Estimates for ideal, clean interfaces

When Fm-3m Rh2P(111) on F-43m GaP(110) is calculated with estimated r²SCAN+rVV10 (remark: this method failed a lab check: work of separation), the work of separation is 1.62 J/m².

We ran estimated r²SCAN+rVV10 on I-4 ZnIn2Se4(100) on P4/nmm LaOBr(001) and found that its work of separation is 0.21 J/m².

We ran estimated r²SCAN+rVV10 on Cmcm Y3Ge4(001) on P63/mmc Ta3AlC2(0001) and found that its work of separation is 3.56 J/m².

We ran estimated r²SCAN+rVV10 on the P4/mcc NbTe₄(110)/I-43d Cu₁₅Si₄(110) interface and found that its work of separation is 1.36 J/m².

When the Pnma IrGe(001)/I4/mcm Zr₂Si(101) interface is calculated with estimated r²SCAN+rVV10, the work of separation is 3.61 J/m².

When the Fm-3m Al(100)/Pm-3m ScAl₃(111) interface is calculated with estimated r²SCAN+rVV10, the work of separation is 2.1 J/m².

We ran estimated r²SCAN+rVV10 on Pnma GeS(100) on P63mc CdS(11-20) and found that its work of separation is 0.31 J/m².

We ran estimated r²SCAN+rVV10 on the Pm-3m VIr₃(110)/P2₁/m Bi₂In₄S₉(100) interface (remark: this method failed a lab check: work of separation) and found that its work of separation is 1.76 J/m².

We ran estimated r²SCAN+rVV10 on the Fm-3m Ir(111)/Imm2 SrSi₆N₈(100) interface (remark: this method failed a lab check: work of separation) and found that its work of separation is 2.67 J/m².

When the I4/mcm Pt₃Ge(101)/P-3m1 SrMg₂Sb₂(0001) interface is calculated with estimated r²SCAN+rVV10 (remark: this method failed a lab check: work of separation), the work of separation is 1.81 J/m².

We ran estimated r²SCAN+rVV10 on the Cmcm HfGe₂(001)/Pnma HfSi(110) interface and found that its work of separation is 2.28 J/m².

When the Pnma SrRuO₃(010)/Pm-3m TlCl(110) interface is calculated with estimated r²SCAN+rVV10 (remark: this method failed a lab check: work of separation), the work of separation is 0.72 J/m².

When the P6₃/mmc Ru(10-10)/Cmcm NbB(001) interface is calculated with estimated r²SCAN+rVV10, the work of separation is 6.23 J/m².

When the Pbca PdS₂(001)/Fm-3m Rb₂Se(110) interface is calculated with estimated r²SCAN+rVV10, the work of separation is 0.37 J/m².

We ran estimated r²SCAN+rVV10 on the P6₃/mmc WB₂(0001)/I4₁/a CaWO₄(101) interface (remark: this method failed a lab check: work of separation) and found that its work of separation is 1.22 J/m².

We ran estimated r²SCAN+rVV10 on Sr(001) on an YTaO₄(010) substrate (remark: this method failed a lab check: a work of adhesion's change between two substrates) and found that its work of separation is 0.87 J/m².

We ran estimated r²SCAN+rVV10 on the Fddd TiSi₂(111)/R-3m TlBiTe₂(0001) interface (remark: this method failed a lab check: work of separation) and found that its work of separation is 0.51 J/m².

We ran estimated r²SCAN+rVV10 on Ce(001) on a CoSi(001) substrate (remark: this method has passed no lab check, and failed one on pairs that react) and found that its work of separation is 3.48 J/m².

We ran estimated r²SCAN+rVV10 on the I4/mcm Ta₂B(001)/Fd-3m ZnRh₂O₄(100) interface (remark: this method failed a lab check: work of separation) and found that its work of separation is 6.17 J/m².

When the P-42₁c Pd₄Se(001)/Fm-3m SrO(100) interface is calculated with estimated r²SCAN+rVV10 (remark: this method failed a lab check: work of separation), the work of separation is 1.82 J/m².

We ran estimated r²SCAN+rVV10 on P-3m1 Ta2C(01-11) on Cmc21 Ag2GeS3(010) (remark: this method failed a lab check: work of separation) and found that its work of separation is 2.43 J/m².

We ran estimated r²SCAN+rVV10 on the Fm-3m PmPo(100)/Pnma GaO₂H(100) interface (remark: this method failed a lab check: work of separation) and found that its work of separation is 1 J/m².

We ran estimated r²SCAN+rVV10 on the I4/mcm Ta₂Si(211)/Im-3 IrSb₃(110) interface (remark: this method failed a lab check: work of separation) and found that its work of separation is 2.82 J/m².

When the P6/mmm NbAu₂(11-20)/P6₃/mmc LaSeF(10-10) interface is calculated with estimated r²SCAN+rVV10 (remark: this method failed a lab check: work of separation), the work of separation is 0.98 J/m².